ML-r2SCAN+rVV10 predicts that ZnZr₂Se₆ in C2/m has a minimum Drude plasma frequency over polarization directions of 0.95 eV.